ML estimates (not calculations)

PtY2Se [#63] by ML-r2SCAN meta-GGA => ε″ (interband, 1.25 eV) 11.4
Zr2Ir5Cu2Rh [P4/mbm] by ML-r2SCAN meta-GGA => ε″ (interband, 1.25 eV) 42.8
Zn2MgY3 [#123] by ML-r2SCAN meta-GGA => ε″ (interband, 1.25 eV) 23.1
La2NiAu3 [Cm] by ML-r2SCAN meta-GGA => ε″ (interband, 1.25 eV) 25.1
IrSc2Si3 [#8] by ML-r2SCAN meta-GGA => ε″ (interband, 1.25 eV) 30.1
RhIrPd [Pmmn] by ML-r2SCAN meta-GGA => ε″ (interband, 1.25 eV) 58.2
Al2RuLa5 [#55] by ML-r2SCAN meta-GGA => ε″ (interband, 1.25 eV) 30.8
Cr2La6Te3S [#139] by ML-r2SCAN+rVV10 => ε″ (interband, 1.25 eV) 13.7
GaSn2Y [#38] by ML-r2SCAN meta-GGA => ε″ (interband, 1.25 eV) 43.3
Sn6Co4Y [#121] by ML-r2SCAN meta-GGA => ε″ (interband, 1.25 eV) 12.6
Ga12LaSrBa3K3 [#8] by ML-r2SCAN+rVV10 => ε″ (interband, 1.25 eV) 22.7
ScTi4Co5Mg5 [R3m] by ML-r2SCAN meta-GGA => ε″ (interband, 1.25 eV) 30.1
Pt2GdSi [#89] by ML-r2SCAN meta-GGA => ε″ (interband, 1.25 eV) 23.1
Zr4ScGe3 [#140] by ML-r2SCAN meta-GGA => ε″ (interband, 1.25 eV) 21.7
CaNi2Rh3 [P6/mmm] by ML-r2SCAN meta-GGA => ε″ (interband, 1.25 eV) 44.0
LiSmZr7Ge9Mo7 [P-4m2] by ML-r2SCAN meta-GGA => ε″ (interband, 1.25 eV) 27.8